The following values are all machine-learning estimates of the named functional's results, rather than calculations or measurements. Some random noise has been added.

The ML-r2SCAN data give the segregation energy (dopant energy at the best interface site minus that inside the semiconductor) for amorphous In0.9P0.1O1.6 on Si(001) with an interstitial Cl atom at the interface (remark: an idealized interface; a learned potential made the glass) as about -4.83 eV.
Our ML-HSE06 estimate of the pair binding energy for interstitial Mn and an extra Nb atom between lattice sites on neighbouring sites in GaAs (F-43m) (remark: all defects neutral) is 1.71 eV.
The table lists the ML-r2SCAN segregation energy (dopant energy at the best interface site minus that inside the semiconductor) for the W_i defect at the Ge(001) face beneath a layer of IrSn (remark: an idealized interface) as -3.09 eV.
For reference, the ML-r2SCAN segregation energy (final minus initial energy as the dopant leaves the semiconductor interior for the best interface site) for an interface between Y2Au and SiGe(001) containing an interstitial Sc atom (remark: an idealized interface) is -1.7 eV.
Going by ML-HSE06, the pair stabilization energy (energy saved by combining two neutral defects into a neutral complex) for a complex of one Cu atom in an interstitial position and a single Pt interstitial at nearest-neighbour separation in HfSiO4 (I41/amd) should be about 1.1 eV.
For the film-substrate work of separation (including relaxation, with the impurity remaining on the surface where it is more stable) for the Ti(0001)/rock salt-type ScN(001) interface with F at 6.0 atoms per nm² (remark: this method failed its lab check), the ML-r2SCAN+rVV10 value is 1.4 J/m².
We consider LiCl(110) (rock salt structure) coated with Pt(111), with N at a coverage of 3/4 ML at the boundary (remark: this method failed a lab check: a work of adhesion's change between two substrates), for which the ML-r2SCAN+rVV10 work of separation is about 0.56 J/m².
The trap binding energy (last interstitial only, all species neutral, positive if trapped) that ML-HSE06 assigns to a single PV defect in Si after capturing interstitial Ni is about 3.80 eV.
The ML-HSE06 functional places the defect-pair binding energy (all species neutral, positive for attraction) for monoclinic HfO2 containing the P-on-O substitution and Ag at an interstitial site as nearest neighbours at 3.7 eV.
Our ML-r2SCAN estimate of the relaxed adhesion energy (work per area to split the interface, minimized over which surface keeps the impurity) for TiAl(101)/Ti2N(101) (anti-rutile structure) with H at an areal density of 6.2 nm^-2 between film and substrate (remark: not checked against measurements) is 2.2 J/m².
ML-r2SCAN bulk-to-interface transfer energy (dopant energy at the best interface site minus that in the semiconductor) for the As_Si substitutional defect located at the Si(111)/NbB (relaxed from COD 1511254) boundary (remark: an idealized interface): -0.6 eV.
With ML-HSE06, the neutral-pair binding energy (positive when the pair is more stable than its separate neutral parts) for an interstitial Na atom adjacent to Se substituting for Te in ZnTe is about 0.33 eV.
The table lists the ML-r2SCAN work of separation for Ir(111) on delafossite-type PtCoO2(01-12) with S at a dose of 8.7e14 cm^-2 between them (remark: not checked against measurements) as about 0.63 J/m².
The ML-HSE06 number for the neutral-pair binding energy of an extra Cu atom between lattice sites directly beside a single Re atom replacing W in bulk 2H-WSe2 is 1.0 eV.
The ML-HSE06 prediction for the neutral complex binding energy of monolayer MoSe2 containing an extra Na atom on the monolayer and Bi on the Se sublattice as nearest neighbours is 1.24 eV.
